Task: estimate the ML-r2SCAN result for tetragonal Ba2CoNZn (#123).
Answer: plasma frequency 2.71 eV

Q: What does ML-r2SCAN+rVV10 give for triclinic C15H17FSb2O2 (#2)?
A: The mean electron mass is 4.5 electron masses.

Q: What does ML-r2SCAN give for AcMgGe (I41md)?
A: The shear modulus is 37.7 GPa.

Task: estimate the ML-HSE06 with spin–orbit coupling result for a Zn0.8125Mg0.1875O/mercuric oxide heterostructure, strained to Mg0.25Zn0.75O (0001) (remark: this method failed a lab check).
Answer: electron barrier from the first layer into the second -1.28 eV